Values estimated by a neural network (not simulated directly)

When the (211) surface of Ti2ZrGe2 (P4/mbm) is calculated with an ML model of the study of adsorption in HSE06+D4 (starting from r2SCAN's structures), the hydrogen adsorption energy E_ads at the HSE06-D4 level is -1.41 eV. We ran ML-r²SCAN on Ca3Ru2Ga3 (C2/m) and found that its shear modulus G is 30.2 GPa. We ran ML-r2SCANh on Hf3GeSi2O12 (I41/a) (remark: without LO-TO splitting) and found that its highest-frequency Γ mode without LO–TO splitting is 930 cm-1. When the (10-1) face of Be3B8O6N6 (Cc) (from the bulk band edges) is calculated with ML-HSE, the IP is 7.27 eV.